ML-r2SCAN predicts that RaMg2Ti2O7 (P-1) has a density of states effective mass for electrons of 6.8 m₀.
ML-r2SCAN+rVV10 gives Yb2Y2Ge2Te13 (P-4) an interband imaginary permittivity ε″ at 0.5 eV of 32.4.
ML-r2SCAN gives Ce2Pd3Si5 (Ibam) a longitudinal elastic wave velocity (v<sub>l</sub>) of 5.50 km/s.
ML-r2SCAN+rVV10 and r2SCAN predicts that Sr<sub>3</sub>SnTe<sub>4</sub> (P4/mmm) has a highest polar LO phonon frequency of 158 cm⁻¹.